Surrogate-model predictions

| compound | functional | remark | result |
|---|---|---|---|
| Cmcm TaB(010) on Fm-3m BaTe(100) | estimated r²SCAN+rVV10 | this method failed a lab check: work of separation | work of separation (WoS) 1.48 J m-2 |
| ScAs (100)/hexagonal Co (10-11) stack | estimated r²SCAN+rVV10 | - | work of separation (WoS) 2.41 J m-2 |
| LaPb₃ (110)/trigonal La₂O₃ (0001) stack | estimated r²SCAN+rVV10 | this method failed a lab check: work of separation | work of separation (WoS) 1.04 J m-2 |
| VRh₃ (100)/CuAl₂ (101) stack | estimated r²SCAN+rVV10 | - | work of separation (WoS) 4.44 J m-2 |
| Pd₅B₂ (201)/FeNi₃ (111) stack | estimated r²SCAN+rVV10 | - | work of separation (WoS) 3.63 J m-2 |
| Na (110)/Zr-terminated Zr₂SnC (0001) interface | estimated r²SCAN+rVV10 | this method has passed no lab check, and failed one on pairs that react | interfacial cleavage energy 1.26 J m-2 |
| Cr (110)/B-terminated TaB₂ (0001) interface | estimated r²SCAN+rVV10 | this method has passed no lab check, and failed one on pairs that react | interfacial cleavage energy 4.65 J m-2 |
| Zr₃Ge (100)/TaN (10-11) [P-62m] stack | estimated r²SCAN+rVV10 | - | work of separation (WoS) 4.14 J m-2 |
| Pnma Ni2Ge(100) on R-3m NaRhO2(0001) | estimated r²SCAN+rVV10 | this method failed a lab check: work of separation | work of separation (WoS) 0.98 J m-2 |
| Pd₂Si (11-21)/KLaTe₂ (01-12) stack | estimated r²SCAN+rVV10 | this method failed a lab check: work of separation | work of separation (WoS) 0.93 J m-2 |
| I4/mmm In(001) on P63/mmc Zr2InN(0001) | estimated r²SCAN+rVV10 | - | work of separation (WoS) 2.88 J m-2 |
| W₂B (001)/LiBr (100) stack | estimated r²SCAN+rVV10 | this method failed a lab check: work of separation | work of separation (WoS) 0.52 J m-2 |
| TmIn₃ (100)/Nb₂B₃ (010) stack | estimated r²SCAN+rVV10 | - | work of separation (WoS) 3.64 J m-2 |
| monoclinic MoO₂ (10-1)/ScAlN₂ (010) [wurtzite (10-10)] stack | estimated r²SCAN+rVV10 | this method failed a lab check: work of separation | work of separation (WoS) 2.68 J m-2 |
| Nb₃Sn (100)/In (110) stack | estimated r²SCAN+rVV10 | - | work of separation (WoS) 2.53 J m-2 |
| TiH₂ (101)/In₆WO₁₂ (0001) stack | estimated r²SCAN+rVV10 | this method failed a lab check: work of separation | work of separation (WoS) 1.77 J m-2 |
| NiAl (110)/WN (10-10) stack | estimated r²SCAN+rVV10 | - | work of separation (WoS) 1.81 J m-2 |
| Pm-3m LaB6(111) on P63/mmc InGaO3(0001) | estimated r²SCAN+rVV10 | this method failed a lab check: work of separation | work of separation (WoS) 1.47 J m-2 |
| Ti₂InN (10-10)/Fe (110) stack | estimated r²SCAN+rVV10 | - | work of separation (WoS) 2.53 J m-2 |
| HoTl (110)/Ti₃O (0001) stack | estimated r²SCAN+rVV10 | - | work of separation (WoS) 3.1 J m-2 |
| B₁₃C₂ (01-12)/Co₂MnGa (110) stack | estimated r²SCAN+rVV10 | - | work of separation (WoS) 3.8 J m-2 |
| PdCoO₂ (01-15)/TiIr₃ (111) stack | estimated r²SCAN+rVV10 | - | work of separation (WoS) 3.07 J m-2 |
| CuAu (001)/Cs₂O (10-14) stack | estimated r²SCAN+rVV10 | this method failed a lab check: work of separation | work of separation (WoS) 0.65 J m-2 |
| TlInSe₂ (110)/CaZn₂As₂ (10-11) stack | estimated r²SCAN+rVV10 | - | work of separation (WoS) 0.52 J m-2 |
| W₂C (010)/CoSn₂ (110) stack | estimated r²SCAN+rVV10 | - | work of separation (WoS) 3.21 J m-2 |
| SrCuAs (10-10)/ZnGa₂O₄ (100) stack | estimated r²SCAN+rVV10 | - | work of separation (WoS) 1.82 J m-2 |
| hexagonal NbN (10-11)/trigonal Si₃N₄ (10-10) stack | estimated r²SCAN+rVV10 | this method failed a lab check: work of separation | work of separation (WoS) 3.21 J m-2 |
| NiSi₂ (110)/SrMg (100) stack | estimated r²SCAN+rVV10 | - | work of separation (WoS) 1.87 J m-2 |
| C2/m Ga2O3(100) on Fd-3m ZnFe2O4(100) | estimated r²SCAN+rVV10 | - | work of separation (WoS) 1.36 J m-2 |
| ScAl₃ (100)/AgAlS₂ (101) stack | estimated r²SCAN+rVV10 | this method failed a lab check: work of separation | work of separation (WoS) 1.55 J m-2 |
| Bi (0001)/Ga-terminated Ti₂GaC (0001) interface | estimated r²SCAN+rVV10 | this method has passed no lab check, and failed one on pairs that react | interfacial cleavage energy 0.77 J m-2 |
| P-3m1 MgBe2N2(0001) on P-4m2 AlGaAs2(100) [zincblende (110)] | estimated r²SCAN+rVV10 | - | work of separation (WoS) 0.52 J m-2 |